ML estimates for real and hypothetical materials (not calculations):

Within ML-r²SCAN, a-Te0.96B0.04O1.78N0.13 (remark: a learned potential made the glass) is found to have a static dielectric constant of 23.1.

Within ML-r²SCAN, amorphous Al19As81 (remark: a learned potential made the glass) is found to have a static dielectric constant of 13.9.

a-Ta2O5–HfO2–Nb2O5 (81.3 mol% Ta2O5, 13.1 mol% HfO2, 5.6 mol% Nb2O5) was studied in ML-r²SCAN (remark: a learned potential made the glass), where its static dielectric constant equals 19.3.

amorphous Si59Y30B11 oxide was studied in ML-r²SCAN (remark: a learned potential made the glass), where its static dielectric constant equals 7.6.

a-La2O3–TiO2 (70.9 mol% La2O3, 29.1 mol% TiO2) was studied in ML-r²SCAN (remark: a learned potential made the glass), where its static dielectric constant equals 25.7.

a-Si16As37Se47 (at.%) was studied in ML-r²SCAN (remark: a learned potential made the glass), where its static dielectric constant equals 8.6.

Within ML-r²SCAN, a-In8Ge23Se69 (at.%) (remark: a learned potential made the glass) is found to have a static dielectric constant of 9.7.

a-P2O5–La2O3–Y2O3 (57 mol% P2O5, 36 mol% La2O3, 7 mol% Y2O3) was studied in ML-r²SCAN (remark: a learned potential made the glass), where its static dielectric constant equals 11.2.

Within ML-r²SCAN, amorphous Cr44Si39W17 oxynitride with 10% N (remark: a learned potential made the glass) is found to have a static dielectric constant of 7.9.

Within ML-r²SCAN, a-Si0.42Y0.37Al0.21O1.4N0.21 (remark: a learned potential made the glass) is found to have a static dielectric constant of 10.8.

a-Ga32Ge23Se45 (at.%) was studied in ML-r²SCAN (remark: a learned potential made the glass), where its static dielectric constant equals 15.4.

amorphous Hf90Zn10 oxide was studied in ML-r²SCAN (remark: a learned potential made the glass), where its static dielectric constant equals 19.1.

Within ML-r²SCAN, a-ZnO–P2O5–GeO2–TiO2 (59.6 mol% ZnO, 12.4 mol% P2O5, 20.2 mol% GeO2, 7.9 mol% TiO2) (remark: a learned potential made the glass) is found to have a static dielectric constant of 9.9.

amorphous Si72Mg22B6 oxynitride with 38% N was studied in ML-r²SCAN (remark: a learned potential made the glass), where its static dielectric constant equals 6.99.

Within ML-r²SCAN, amorphous Zr66Cu34 oxide (remark: a learned potential made the glass) is found to have a static dielectric constant of 21.9.

Within ML-r²SCAN, a-Ge32As11Te57 (at.%) (remark: a learned potential made the glass) is found to have a static dielectric constant of 24.9.

a-TiO2–Y2O3–HfO2 (60.2 mol% TiO2, 20.5 mol% Y2O3, 19.3 mol% HfO2) was studied in ML-r²SCAN (remark: a learned potential made the glass), where its static dielectric constant equals 23.8.

Within ML-r²SCAN, amorphous Si64B18Sr18 oxide (remark: a learned potential made the glass) is found to have a static dielectric constant of 5.65.

Within ML-r²SCAN, amorphous In38Sb8S54 (remark: a learned potential made the glass) is found to have a static dielectric constant of 20.9.

a-Zr0.43Al0.41Si0.16O0.81N0.66 was studied in ML-r²SCAN (remark: a learned potential made the glass), where its static dielectric constant equals 17.0.

Within ML-r²SCAN, a-Ge18Te61Se21 (at.%) (remark: a learned potential made the glass) is found to have a static dielectric constant of 21.9.

a-Li2O–In2O3 (55 mol% Li2O, 45 mol% In2O3) was studied in ML-r²SCAN (remark: a learned potential made the glass), where its static dielectric constant equals 12.8.

Within ML-r²SCAN, a-HfO2–Al2O3–SiO2–ZrO2 (70.3 mol% HfO2, 8.1 mol% Al2O3, 10.8 mol% SiO2, 10.8 mol% ZrO2) (remark: a learned potential made the glass) is found to have a static dielectric constant of 16.2.

Within ML-r²SCAN, amorphous Si67Al33 oxynitride with 29% N (remark: a learned potential made the glass) is found to have a static dielectric constant of 6.53.